Estimated by a model fitted to DFT

| compound | theory | remark | result |
|---|---|---|---|
| P4/mmm NbRu(101) on Fm-3m ScS(100) | ML-r2SCAN+rVV10 | - | work of interfacial separation 2.03 J/m^2 |
| Pm3̄n Nb₃Au (100)/Cmcm YSi (010) interface | ML-r2SCAN+rVV10 | - | work of interfacial separation 2.48 J/m^2 |
| CuPd (110)/Ru-terminated caesium chloride-structured RuSi (111) interface | ML-r2SCAN+rVV10 | this method has passed no lab check, and failed one on pairs that react | work of separation (WoS) 3.31 J/m^2 |
| I4/m Ti₅Se₄ (100)/Pm3̄m ZrRh₃ (110) interface | ML-r2SCAN+rVV10 | - | work of interfacial separation 2.59 J/m^2 |
| Pm3̄n Nb₃Au (110)/Pnma Sr₃SiO (100) interface | ML-r2SCAN+rVV10 | this method failed a lab check: work of separation | work of interfacial separation 2.29 J/m^2 |
| Pm3̄m VRh₃ (111)/Fm3̄m DyH₂ (111) interface | ML-r2SCAN+rVV10 | - | work of interfacial separation 2.9 J/m^2 |
| I4/mmm TaNi2(001) on P-3m1 BaMg2P2(0001) | ML-r2SCAN+rVV10 | this method failed a lab check: work of separation | work of interfacial separation 2.21 J/m^2 |
| Hf(0001) on YAlO3(001) (orthorhombic perovskite structure) | ML-r2SCAN+rVV10 | this method failed a lab check: a work of adhesion's change between two substrates | work of separation (WoS) 2.44 J/m^2 |
| P6₃/mmc V₂GaC (0001)/P3₁21 GeO₂ (101̄1) interface | ML-r2SCAN+rVV10 | this method failed a lab check: work of separation | work of interfacial separation 3.56 J/m^2 |
| Pm3̄m NbO (100)/P4/mmm TaRu (111) interface | ML-r2SCAN+rVV10 | - | work of interfacial separation 4.22 J/m^2 |
| Fm-3m NiSi2(110) on Pnma MoO3(100) | ML-r2SCAN+rVV10 | this method failed a lab check: work of separation | work of interfacial separation 1.48 J/m^2 |
| F4̄3m ZnS (110)/I4₁/amd ZrSiO₄ (100) interface | ML-r2SCAN+rVV10 | - | work of interfacial separation 0.34 J/m^2 |
| P4₁2₁2 SiO₂ (001)/R3̄ CrGeTe₃ (0001) interface | ML-r2SCAN+rVV10 | - | work of interfacial separation 0.5 J/m^2 |
| Fm3̄m NbN (100)/R3̄m MoB₂ (011̄2) interface | ML-r2SCAN+rVV10 | - | work of interfacial separation 2.95 J/m^2 |
| Tl (0001)/wurtzite-structured BeO (101̄0) interface | ML-r2SCAN+rVV10 | this method failed a lab check: a work of adhesion's change between two substrates | work of separation (WoS) 0.45 J/m^2 |
| Pm3̄m NbO (100)/Pnma PdGe (011) interface | ML-r2SCAN+rVV10 | - | work of interfacial separation 2.86 J/m^2 |
| Pm3̄m ScRh₃ (100)/Cmcm AgCuS (010) interface | ML-r2SCAN+rVV10 | this method failed a lab check: work of separation | work of interfacial separation 3.05 J/m^2 |
| I4/mcm Hf₂Si (101)/Pnma Nb₂C (100) interface | ML-r2SCAN+rVV10 | - | work of interfacial separation 4.21 J/m^2 |
| Cmc2₁ WP₂ (010)/I4₁md TaP (103) interface | ML-r2SCAN+rVV10 | - | work of interfacial separation 1.9 J/m^2 |
| P4/nmm PrOI (001)/P3̄m1 La₂O₂S (0001) interface | ML-r2SCAN+rVV10 | - | work of interfacial separation 0.22 J/m^2 |
| Pm-3m RuAl(110) on Fm-3m Co(100) | ML-r2SCAN+rVV10 | - | work of interfacial separation 4.57 J/m^2 |
| Pnma Ca₂Ge (100)/P6₃mc AlN (101̄0) interface | ML-r2SCAN+rVV10 | - | work of interfacial separation 1.67 J/m^2 |
| Fd3̄m HfMo₂ (111)/P6₃/mmc WS₂ (0001) interface | ML-r2SCAN+rVV10 | this method failed a lab check: work of separation | work of interfacial separation 1.95 J/m^2 |
| P6₃/mmc MnAs (101̄0)/P2₁/m ZrTe₃ (001) interface | ML-r2SCAN+rVV10 | - | work of interfacial separation 0.46 J/m^2 |